* Hf3Co2Pt (Cmmm): ML-r²SCAN ħω_p,min 3.32 eV
* Bi5AlMg7 (I4/mmm): ML-r2SCAN+rVV10 ħω_p,min 1.74 eV
* NbPd5Hf (P4/mmm): ML-r²SCAN ħω_p,min 2.50 eV
* Tc5Pt5Y2 (Pmmm): ML-r²SCAN ħω_p,min 3.15 eV
* Sn9Mg2Sr3 (Immm): ML-r²SCAN ħω_p,min 2.98 eV
* Ca4PtCu3 (Pmm2): ML-r²SCAN ħω_p,min 3.08 eV
* Lu6Bi3As2S (C2/m): ML-r²SCAN ħω_p,min 2.73 eV
* Ru2Cu2La5 (I4/mmm): ML-r²SCAN ħω_p,min 2.50 eV